Within ML-r2SCAN+rVV10, the ScSe homobilayer (remark: this method failed a lab check) is found to have a work of separation W_sep of 0.39 J m⁻².

Within ML-r2SCAN+rVV10, Be(0001) on top of B-type pentoxide-type Nb2O5(110) (remark: this method failed a lab check) is found to have a W_sep of 1.0 J m⁻².

a film of Fe3Ag on amorphous ZrO2, interfacial oxygen 4.5 nm⁻² was studied in ML-r2SCAN (remark: a learned potential made the glass), where its unrelaxed work of separation equals 2.3 J m⁻².

Bi2AcNa3Se6 (C2/m) was studied in ML-r2SCAN+rVV10, where its electron effective mass m* equals 0.4 m_e.

Within ML-r2SCAN, Cs2Cd2Te3 (P31m) is found to have an incompressibility of 20 GPa.

Within ML-r2SCAN+rVV10 with HSE06 band edges, Ir at the Sn position (Ir_Sn) in zinc tin phosphide (I-42d) (at the allowed chemical potentials that minimize its formation energy) (remark: further charges may be stable) is found to have a defect formation energy with E_F halfway between the VBM and CBM of 2.8 eV.

Th11Ca3 (Immm) was studied in ML-r2SCAN, where its estimated energy gap equals 0.0 eV.

a zinc-blende ZnTe(110)/tetragonal HfO2(001) junction was studied in ML-r2SCAN+rVV10 with HSE06 band edges, where its valence band discontinuity ΔE_v (positive if higher in ZnTe) equals 3.7 eV.